O₆SiZr₂ (space group P4₂/mnm, #136), Zr diffusing interstitially, ion charge: 1, path: the easiest by ML-r²SCAN on a learned potential's paths => migration barrier 1.89 eV
wurtzite-stannite Cu₂MgS₄Si, Cu diffusing interstitially, ion charge: 1, path: the easiest by ML-r²SCAN on a learned potential's paths => migration barrier 0.17 eV
C₄PbTi₅ (space group P6₃/mmc, #194), C vacancy hopping, path: the easiest by ML-r²SCAN on a learned potential's paths => migration barrier 3.62 eV
ClO₄PrS (space group P2₁/c, #14), S vacancy hopping, ion charge: 2, path: the easiest by ML-r²SCAN on a learned potential's paths => migration barrier 2.13 eV
CLa₆Te₅ (space group C2/m, #12), C vacancy hopping, path: the easiest by ML-r²SCAN on a learned potential's paths => migration barrier 2.33 eV
lanthanum scandate (LaScO₃) (space group Pnma, #62), La vacancy hopping, ion charge: 3, path: the easiest by ML-r²SCAN on a learned potential's paths => migration barrier 3.49 eV
Ba₃Sb₄Se₉ (space group P2₁/c, #14), Sb vacancy hopping, ion charge: 1, path: the easiest by ML-HSE06 on a learned potential's paths => migration barrier 0.95 eV
GeSc₄Te₇ (space group P-3m1, #164), Te vacancy hopping, ion charge: -2, path: the easiest by ML-HSE06 on a learned potential's paths => migration barrier 1.43 eV